Estimated by a model fitted to DFT

Calculations on vacancy-assisted diffusion of substitutional S on O sites in polar orthorhombic HfO$_2$ (q = -2) with estimated r²SCAN yield a migration barrier of 3.14 eV. Calculations on vacancy-assisted diffusion of substitutional C on P sites in InP (q = -2) with ML-estimated HSE yield a migration barrier of 2.35 eV.